{"compound": "In0.0625Al0.125Ga0.8125As/In0.3125Al0.5Ga0.1875P, coherently strained to (110)-oriented GaAs", "method": "ML-HSE06 + SOC", "predicted energy gap of In0.0625Al0.125Ga0.8125As [eV]": 1.37}
{"compound": "Be5Pt6Co", "space_group": "Immm", "method": "ML-r2SCAN", "volumetric mass density [g cm⁻³]": 15.1}
{"compound": "Na2Li2Y3RhO8", "space_group": "Cmmm", "method": "ML-r²SCAN shifted to the HSE06 gap", "real refractive index (589 nm)": 1.98}
{"compound": "K6CaBr8", "space_group": "Fm-3m", "method": "ML-r²SCAN+rVV10", "cohesive energy Ec [eV/atom]": 3.35}